Surrogate-model predictions

Calculations on migration of interstitial Ta in Cu2O [Pn-3m] (cuprite, charge +3) with ML-predicted r2SCAN yield a kinetic barrier to long-range diffusion of 0.98 eV.